Task: estimate the ML-r2SCAN+rVV10 result for C13H22N2O (P-1, no. 2).
Answer: electron band mass 6 m0

Task: estimate the ML-r2SCAN with HSE06 band edges result for Ga on Ge's site in Ag4HgGe2S7 (Cc) (in the growth that favours it most) (remark: further charges may be stable).
Answer: formation energy for E_F in the middle of the band gap 0.2 eV

Q: What does ML-r2SCAN give for Ta6W5Ga (Immm)?
A: The bulk modulus B_0 is 245 GPa.

Task: estimate the ML-r2SCAN+rVV10 result for the (010) surface of Pb4O3I2 (Pbam, no. 55).
Answer: E_vac − E_VBM 6.0 eV

Q: What does ML-HSE06 with spin–orbit coupling give for GaAs0.875P0.125/GaAs on InP(110) (remark: this method failed a lab check)?
A: The electron barrier from the first layer into the second layer is 0.0 eV.

Task: estimate the ML-r2SCAN result for the (112) surface of Li2Ti3Pd2CuZn3 (I-4m2, no. 119).
Answer: workfunction 3.6 eV

Task: estimate the ML model of a learned potential result for amorphous Se30S70.
Answer: mass density ρ_m 2.6 g/cm3

Q: What does an ML model of the study of a defect (r2SCAN, against HSE06's band edges) give for Cu on Ge's site in ZnAl2GeN4 (I-42m) (remark: further charges may be stable)?
A: The defect formation energy at mid-gap under the most favorable growth conditions is 5.0 eV.

Q: What does ML-DD-RSH-CAM give for a chromium-on-tungsten substitution in Sr3WN4 (Pmn21, no. 31) (remark: further charges may be stable)?
A: The acceptor ionization energy (0/-1) is 2.6 eV.

Task: estimate the ML-r2SCAN result for IrGaAl2 (P4mm, no. 99).
Answer: enthalpy of formation -0.5 eV/atom

Q: What does ML-r2SCAN give for Ir3Cr3S8 (R-3m)?
A: The bulk modulus B_0 is 117 GPa.

Q: What does ML-HSE06 give for Pd3Se4 (I-43d, no. 220)?
A: The estimated band gap is 0.0 eV.